Neural-network predictions for possibly hypothetical materials (not simulated directly):

monoclinic ScTi₇N₈ (space group C2/m) was studied in ML-r2SCAN+rVV10, where its estimated bandgap energy equals 0.0 eV.
amorphous tungsten-antimony-tellurium-selenium (41 at.% W, 13 at.% Sb, 38 at.% Te and 8 at.% Se) was studied in ML-r2SCAN+rVV10 (remark: a learned potential made the glass), where its Young modulus equals 49 GPa.
monoclinic AgLa₂NpO₆ (space group P2₁/c) (300 K) was studied in ML-DFT (r2SCAN), where its phonon thermal conductivity of the isotopically pure crystal equals 1.8 W m⁻¹ K⁻¹.
CaAg on Si(001) was studied in ML-DFT (r2SCAN), where its γ_int equals 0.0 J/m2.
Within ML-r2SCAN+rVV10, hexagonal zirconium(0001) on cubic trinickel silicide (111) (remark: this method failed a lab check) is found to have a work of separation of 4.5 J/m2.
Within ML-r2SCAN+rVV10, the (111) surface of ZrTaSi (space group Pnma) is found to have a specific surface energy of 2.7 J/m2.
Within ML-DFT (r2SCAN), monoclinic Na₂Zn₁₁S₁₂ (space group Cm) (300 K) is found to have a phonon thermal conductivity of the isotopically pure crystal of 6 W m⁻¹ K⁻¹.
Within ML-DFT (r2SCAN), Sr4Ca8Ga3As3F4 (space group Pmma) is found to have a ΔHf of -1.8 eV atom⁻¹.
hexagonal hafnium(101̄1) deposited on hexagonal gallium nitride (101̄0) was studied in ML-r2SCAN+rVV10 with HSE06 band edges (remark: this method failed a lab check), where its n-type Schottky barrier height equals 0.8 eV.
Within ML-r2SCAN+rVV10, antimony(0001) bonded to TiSi-terminated pentatitanium trisilicide (0001) (remark: this method failed a lab check) is found to have a work of separation of 1.4 J/m2.
Within ML-r2SCAN+U, the (22-1) surface of CoTcAs2O6 (space group C2/c) (from the bulk band edges) is found to have an IP of 5.8 eV.
Within ML-DFT (r2SCAN), hexagonal Ir₄Pt (space group P6̄) is found to have a plasma frequency of 7.4 eV.